Estimates for ideal, clean interfaces

Formula	Functional	Remark	Work of separation [J/m²]
film of Au(001) on Mo₂N(100) (anti-anatase structure)	ML-r²SCAN+rVV10	this method has passed no lab check, and failed one on pairs that react	2.8
Fd-3m NdPt₂(110) on top of P6/mmm LaCu₂(10-11)	ML-r²SCAN+rVV10	-	2.8
Fm-3m ThSe(100) on I41/amd ScVO4(110)	ML-r²SCAN+rVV10	this method failed a lab check: work of separation	1.7
R-3m Sb₂Te₃(0001) on top of R-3c Ga₂O₃(01-12)	ML-r²SCAN+rVV10	-	0.4
I4/mcm Fe₂B(001) on top of I4/m Ti₅Te₄(110)	ML-r²SCAN+rVV10	-	2.1
I4/mmm TiGa₃(001) on top of Cmc2₁ Y₃GaO₆(110)	ML-r²SCAN+rVV10	this method failed a lab check: work of separation	1.1
Fm-3m RbCl(100) on top of I-42d CuBS₂(101)	ML-r²SCAN+rVV10	-	0.5
P6/mmm SrPd5(10-10) on P63/mmc Ti2AlC(0001)	ML-r²SCAN+rVV10	-	5
Im-3m Nb(100) on top of Im-3m Li(100)	ML-r²SCAN+rVV10	-	1.6
Cmcm HfGe₂(001) on top of Pbca ZnAs(010)	ML-r²SCAN+rVV10	this method failed a lab check: work of separation	1.3
Pmmn Ag₃Sn(100) on top of I4₁/amd GdVO₄(100)	ML-r²SCAN+rVV10	this method failed a lab check: work of separation	0.6
Im-3m Na(110) on top of Pm-3n Nb₃Ge(100)	ML-r²SCAN+rVV10	-	1.2
P6₃/mmc Ti₃Al(10-10) on top of I4₁/amd YSi₂(103)	ML-r²SCAN+rVV10	-	3.1
P6₄22 TaSi₂(10-10) on top of Immm LiC(101)	ML-r²SCAN+rVV10	this method failed a lab check: work of separation	1.4
Pnma Ir2Si(010) on Cmcm TiSi2(010)	ML-r²SCAN+rVV10	-	4.5
P6₃/mmc Ti(10-11) on top of Pm-3m TaIr₃(110)	ML-r²SCAN+rVV10	-	6.3